However they are worded, all statements below give machine-learned estimates of the named method's results, not calculations or measurements. Some random noise has been added.

As for a single B2Mg2V defect in germanium, the total binding energy (fully separated minus clustered, neutral charge states throughout) with ML-predicted HSE06 comes out at 2.1 eV.
According to ML-predicted HSE06, the pair stabilization energy (energy saved by combining two neutral defects into a neutral complex) for a defect pair in litharge-type SnO with a single Pt interstitial next to Mo at a site normally held by Sn equals about 1.8 eV.
Turning to ZrC(110) (rock salt structure) coated with Mo(110), with 0.89 ML of F at the boundary (remark: this method has passed no lab check, and failed one on pairs that react), the ML-predicted r2SCAN+rVV10 relaxed work of adhesion amounts to about 2.4 J/m2.
Property: defect binding energy (pair and separate parts all uncharged, positive means bound); system: the 1NN complex of a substitutional Ga atom with a single Pt atom replacing Ge in Ge; ML-predicted HSE06 value: -0.1 eV.
The ML-predicted r2SCAN prediction for the bulk-to-interface transfer energy (dopant energy at the best interface site minus that in the semiconductor) of a single Ag interstitial at the junction of HfN (rock salt) and Si(110) (remark: an idealized interface) is -1.3 eV.
This section concerns interstitial F where Ni2B meets Si(111) (remark: an idealized interface), whose interface segregation energy in ML-predicted r2SCAN is -1.0 eV.
